Surrogate-model predictions

- silicon, interstitial K beside a P_Si substitution: ML-estimated HSE06 stabilization energy of the pair in P_Si(+1) + K_i(+1) → P_Si–K_i(+2) -0.44 eV
- HfZrO4 [Pc], nearest-neighbor pair of a Mn_Hf substitution and iron on the zirconium site, an ordered alloy: ML-predicted HSE06 pair binding energy (Fe_Zr(0) + Mn_Hf(+1) → Fe_Zr–Mn_Hf(+1)) 0.2 eV
- wurtzite GaN [P63mc], nearest-neighbor pair of an O_i interstitial and germanium substituting for gallium: ML-estimated HSE06 energy lowering upon pairing, Ge_Ga(+1) + O_i(-2) → Ge_Ga–O_i(-1) 0.89 eV
- zircon-type HfSiO4, Si vacancy beside a missing O atom: surrogate HSE06 binding energy (positive if they attract) (v_O(+1) + v_Si(-4) → v_O–v_Si(-3)) 3.35 eV
- zinc-blende GaAs, C atom occupying an As site next to a N atom at an interstitial site: ML-predicted HSE06 binding energy in the neutral charge state 1.51 eV
- α-quartz SiO2 [P3221], Cd_Si-H_i complex: estimated HSE06 binding energy (positive if they attract) (Fermi level at the valence band's top) 0.74 eV
- θ-Al2O3, interstitial manganese beside substitutional gallium on the aluminum sublattice: estimated HSE06 binding energy evaluated at mid-gap 0.05 eV
- sinoite (Si2N2O), complex of a carbon interstitial and a Na_i interstitial: ML-HSE06 energy lowering upon pairing, C_i(0) + Na_i(+1) → C_i–Na_i(+1) 0.59 eV